Surrogate-model predictions

monoclinic Ga2O3, F on O's site next to interstitial Ni / ML-HSE06 / binding energy (positive if they attract) (between neutral defects) 0.21 eV
monoclinic HfO2, missing O atom beside Re substituting for Hf / estimated HSE06 (remark: shallow levels aren't counted) / +3/+2 ionization level above the VBM 3.02 eV